Machine-learning estimates, not calculations

Crystal, Functional, Remark, Result
Mg (0001) in contact with quartz-type SiO2 (0001), ML-predicted r²SCAN+rVV10, this method failed a lab check: a work of adhesion's change between two substrates, interface separation energy 0.2 J/m²
film of Hf2Si (211) on TiAl3 (101), ML-predicted r²SCAN+rVV10, -, work of separation per unit area 3.4 J/m²
film of TaMoN (001) on HfN (100), ML-predicted r²SCAN+rVV10, -, work of separation per unit area 4 J/m²
Pm-3m Ba3SnO(100) on Pa-3 RuSe2(100), ML-predicted r²SCAN+rVV10, this method failed a lab check: work of separation, work of separation per unit area 1.6 J/m²
film of CaSe (100) on SrO (100), ML-predicted r²SCAN+rVV10, -, work of separation per unit area 0.5 J/m²
film of Re (10-10) on SrZnO2 (001), ML-predicted r²SCAN+rVV10, this method failed a lab check: work of separation, work of separation per unit area 1.9 J/m²
film of Ag2O (110) on InS (100), ML-predicted r²SCAN+rVV10, -, work of separation per unit area 0.8 J/m²
I4/m Hf5Te4(110) on Im-3m W(110), ML-predicted r²SCAN+rVV10, -, work of separation per unit area 2.5 J/m²
film of CoGa (110) on cubic GeTe (110), ML-predicted r²SCAN+rVV10, this method failed a lab check: work of separation, work of separation per unit area 1.9 J/m²
P6222 NbGe2(10-11) on P63mc AlN(11-20), ML-predicted r²SCAN+rVV10, this method failed a lab check: work of separation, work of separation per unit area 1.9 J/m²
film of Pt3Ge (101) on VIr3 (111), ML-predicted r²SCAN+rVV10, -, work of separation per unit area 4.4 J/m²
V(110) on SiC(11−20) (4H structure), ML-predicted r²SCAN+rVV10, this method failed its lab check, interface separation energy 4.7 J/m²
film of PbZrO3 (001) on ScF3 (100), ML-predicted r²SCAN+rVV10, -, work of separation per unit area 1.2 J/m²
film of Ni3Si (111) on NbP (001), ML-predicted r²SCAN+rVV10, -, work of separation per unit area 4.4 J/m²
Cmcm ZrSi(001) on Fm-3m NaCl(100), ML-predicted r²SCAN+rVV10, this method failed a lab check: work of separation, work of separation per unit area 0.5 J/m²
film of Al (111) on Li2ZrF6 (20-21), ML-predicted r²SCAN+rVV10, this method failed a lab check: work of separation, work of separation per unit area 0.2 J/m²
film of MoC (10-10) on bcc W (110), ML-predicted r²SCAN+rVV10, -, work of separation per unit area 6.2 J/m²
film of Cs (110) on CaZnF4 (001), ML-predicted r²SCAN+rVV10, this method failed a lab check: work of separation, work of separation per unit area 0.5 J/m²
film of NiAl (110) on δ-NbN (100), ML-predicted r²SCAN+rVV10, -, work of separation per unit area 2 J/m²
P42/mnm RuO2(110) on Cc Ga2S3(010), ML-predicted r²SCAN+rVV10, this method failed a lab check: work of separation, work of separation per unit area 0.7 J/m²
film of SiO2 (100) (P4_12_12) on Rb2O (110), ML-predicted r²SCAN+rVV10, -, work of separation per unit area 3.6 J/m²
film of SrS (100) on TmOI (001), ML-predicted r²SCAN+rVV10, -, work of separation per unit area 0.3 J/m²
film of Mg (0001) on PbBr2 (001), ML-predicted r²SCAN+rVV10, this method failed a lab check: work of separation, work of separation per unit area 0.4 J/m²
film of Ta2AlC (0001) on Ti2AlC (0001), ML-predicted r²SCAN+rVV10, -, work of separation per unit area 5.7 J/m²